Y7Ni2S2 (yttrium nickel sulfide) (space group Imm2), (010) slab by ML-r2SCAN+rVV10 → surface energy σ 1.0 J/m^2
junction between KNbO3 and Ca0.5Ba0.5TiO3, coherently strained to (001)-oriented AgTa0.25Nb0.75O3 by an ML model of a dielectric-dependent hybrid + spin-orbit coupling (remark: this method failed a lab check) → conduction band step from KNbO3 to Ba0.5Ca0.5TiO3 0.6 eV
Bi2SiO5(100) (Cmc21) covered by Rh(110) (Fm-3m) by ML-r2SCAN+rVV10 (remark: this method failed a lab check) → work per unit area to separate the interface into two free surfaces 2.0 J/m^2
Na3BiO4 (sodium bismuth oxide) (space group P2/c) by ML-r2SCAN meta-GGA → bulk modulus B0 69 GPa
Hf4AsPd4 (space group C2/m) by ML-r2SCAN+rVV10 → ωp 2.9 eV
P42/mnm RuO2(100) on Fm-3m K2Te(110), fit 2 by ML-r2SCAN+rVV10 with HSE06 band edges (remark: this method failed a lab check) → Schottky barrier Φn 1.5 eV
Bi4PdSn11Te16 (bismuth palladium tin telluride) (space group I4/mmm) by ML-r2SCAN+rVV10 → predicted electronic band gap 0.0 eV
Al0.3125Ga0.6875As0.0625Sb0.9375/In0.1875Al0.8125Sb on InAs(001) by ML-HSE06 + spin-orbit coupling (remark: this method failed a lab check) → conduction band step from Al0.3125Ga0.6875As0.0625Sb0.9375 to In0.1875Al0.8125Sb 0.2 eV